Calculated results with some random noise added

alpha-Al2O3 (#167), Ca-for-Al substitution adjacent to a Ca-for-Al substitution (CaAl–CaAl) / approximate DFT-HSE06 (remark: the host may rearrange around Ca_Al–Ca_Al(+2)) / binding energy (positive if they attract) (Ca_Al(+1) + Ca_Al(+1) → Ca_Al–Ca_Al(+2)) 0.89 eV